## Ru(11-20)/single-layer PtSe₂ contact
ML-r²SCAN+rVV10 with HSE06 band edges results
remark: this method failed a lab check
electron barrier: 1.53 eV

## KN3 in I4/mcm, N migration by the interstitial mechanism, charge: 3, path: the easiest
ML-r²SCAN on a learned potential's paths results
migration barrier: 0.32 eV

## bcc elemental tantalum, nickel dissolved at low concentration
ML-DFT-r2SCAN results
heat of solution from its element: 0.19 eV

## HfRh in No. 129, (110)-oriented surface
ML-DFT-r2SCAN results
surface energy: 1.70 J/m²

## Ca₃Y₁₂Ge₂S₂₃ in No. 63
ML-r²SCAN and r²SCAN+rVV10 results
electronic permittivity: 6.42

## KInS₂ in No. 166
ML-DFT-r2SCAN results
hole mass: 1.23 m_e

## Ba₃LuB₉O₁₈ in No. 176
ML-DFT-r2SCAN results
remark: without LO-TO splitting
top optical phonon: 1554 cm⁻¹

## a-(Y₂O₃)₀.₂₄₂(MgO)₀.₃₈₅(SiO₂)₀.₃₇₃
an ML model of a learned potential results
density: 3.88 g/cm³

## ZnPd₂S₄ in No. 26, (102)-oriented surface, from the bulk band edges
ML-DFT-HSE06 results
ionization potential: 6.19 eV

## BrN₃ in No. 141
ML-r²SCAN+rVV10 results
hole mass: 2.15 m_e

## K₂Y₁₂As₇ in No. 174
ML-DFT-r2SCAN results
estimated band gap: 0.00 eV

## Cd(0001) deposited on MgF₂(100)
ML-r²SCAN+rVV10 with HSE06 band edges results
electron barrier: 1.87 eV

## amorphous Zr2Ta2O9 on Si
ML-r²SCAN with hybrid band edges results
remark: a learned potential made the glass; this method failed a lab check
electron barrier: 0.82 eV

## Ba₂Y(CO₃)₂F₃ in No. 60, nitrogen substitutional on oxygen (N_{O})
ML-r²SCAN with HSE06 band edges results
remark: further charges may be stable
transition level above valence band (+1/0): 1.13 eV

## AgPdInGa in No. 160
ML-DFT-r2SCAN results
shear modulus: 28.1 GPa

## C22H20N4O6 in P-1
ML-DFT-HSE06 results
estimated band gap: 3.19 eV

## Ga₂Ti₂O₇ in No. 12, neutral oxygen vacancy (V_{O}), O-rich limit
ML-r²SCANh results
defect formation energy: 4.79 eV

## Dy₃Au₄Zn₂ in No. 38
ML-r²SCAN+rVV10 results
remark: 4f levels left out
estimated band gap: 0.00 eV

## C₆H₁₀N₁₈O₂ in No. 2
ML-DFT-HSE06 results
estimated band gap: 4.02 eV

## Ba₄CuTe₃ in No. 65, (201)-oriented surface
an ML model of the study of adsorption in HSE06+D4 (starting from r²SCAN's structures) results
adsorption energy of CO by HSE06+D4: -1.32 eV

## 3C-SiC(001)–Pt₅Ga₃ interface
ML-DFT-r2SCAN results
interface energy: 0.47 J/m²

## CsF(100) (Fm-3m) with a Cu(111) (Fm-3m) overlayer, lattice match 2
ML-r²SCAN+rVV10 with HSE06 band edges results
remark: this method failed a lab check
electron barrier: 3.70 eV

## Hg₄Br₂Cl₂F in No. 115
ML-r²SCAN+rVV10 results
energy of formation: -0.73 eV per atom

## lanthanum heptatantalate (LaTa₇O₁₉) in No. 188, neutral oxygen vacancy (V_{O}), O-rich limit
ML-DFT-r2SCAN results
defect formation energy: 4.86 eV

## Cd(0001) deposited on Sr-terminated SrSnO₃(010)
ML-r²SCAN+rVV10 with HSE06 band edges results
electron barrier: 0.56 eV

## Ru(10-10)/single-layer GaTe contact
ML-r²SCAN+rVV10 results
unrelaxed work of separation: 1.61 J/m²

## AlSb/Ga₀.₉₃₇₅Al₀.₀₆₂₅As interface, (001) orientation, at the in-plane lattice constant of AlAs₀.₇₅P₀.₂₅
ML-HSE06+SOC results
remark: this method failed a lab check
electron barrier from the first layer into the second: 0.16 eV

## a-Ti₁₆Ge₁₆Sb₅Te₆₃ (at.%)
ML-DFT-r2SCAN results
remark: a learned potential made the glass
static dielectric constant: 27.5

## Ti₄CoGa₃ in No. 123
ML-DFT-r2SCAN results
plasma frequency: 3.15 eV

## ZnGeSiO₅ in No. 13
ML-r²SCAN and HSE06 results
static permittivity: 9.7

## In0.75Ga0.25As/In0.5Al0.375Ga0.125P on In0.5Al0.5As0.0625P0.9375(001)
ML-HSE06+SOC results
remark: this method failed a lab check
hole barrier from the first layer into the second: 0.90 eV

## SrMoOF₄ in No. 57
ML-r²SCAN+U and HSE06 results
electronic permittivity: 3.16